Surrogate-model predictions

- CrB (111) grown on KLaTe2 (0001): ML-r2SCAN+rVV10 (remark: this method failed a lab check: work of separation) ideal work of separation 0.45 J/m2
- Pt3Sn(111) on NiSi(210) (MnP structure): ML-r2SCAN+rVV10 (remark: this method has passed no lab check, and failed one on pairs that react) ideal work of separation 3.15 J/m2
- Nd (0001) grown on Sr4As2O (001): ML-r2SCAN+rVV10 (remark: this method failed a lab check: work of separation) ideal work of separation 0.84 J/m2
- Cu (111) grown on Mo5Si3 (110): ML-r2SCAN+rVV10 ideal work of separation 3.5 J/m2